{"compound": "Bi17.7Mg15.3Ta4.8P2.4O59.8 glass", "method": "ML-r2SCAN+rVV10", "remark": "a learned potential made the glass", "formation energy [eV/atom]": -2.2}
{"compound": "W21.7Li8.9O69.5 glass", "method": "ML-r2SCAN+rVV10", "remark": "a learned potential made the glass", "formation energy [eV/atom]": -2.3}